Estimates for ideal, clean interfaces

crystal & method & remark & work of separation [J/m²] \\
\hline
P63/mmc Ti2InN(0001) on P6/mmm LaGa2(0001) & ML-estimated r2SCAN+rVV10 & - & 3.68 \\
dicalcium silicate (100)/cadmium tin arsenide (110) interface & ML-estimated r2SCAN+rVV10 & - & 0.53 \\
zinc aluminum selenide (100)/AlInP2(001) [zincblende (100)] interface & ML-estimated r2SCAN+rVV10 & - & 0.41 \\
boron arsenate (100)/iridium triantimonide (110) interface & ML-estimated r2SCAN+rVV10 & - & 0.62 \\
copper(II) sulfide (0001)/Cr5B3(112) interface & ML-estimated r2SCAN+rVV10 & - & 4.06 \\
nickel monoboride (111)/Ag2BaGeS4(110) interface & ML-estimated r2SCAN+rVV10 & this method failed a lab check: work of separation & 1 \\
titanium diboride (10-11)/ruthenium aluminide (111) interface & ML-estimated r2SCAN+rVV10 & - & 4.41 \\
chromium antimonide (10-10)/nickel monosilicide (001) interface & ML-estimated r2SCAN+rVV10 & - & 2 \\
Pm-3m ScPd3(110) on Fm-3m La(111) & ML-estimated r2SCAN+rVV10 & - & 3.62 \\
film of strontium(111) on Ti-terminated pentatitanium trisilicide (10−11) & ML-estimated r2SCAN+rVV10 & this method has passed no lab check, and failed one on pairs that react & 1.75 \\
zirconium disulfide (0001)/boron phosphate (100) interface & ML-estimated r2SCAN+rVV10 & - & 0.16 \\
yttrium borate (100)/ScPtSb(110) interface & ML-estimated r2SCAN+rVV10 & - & 1.65 \\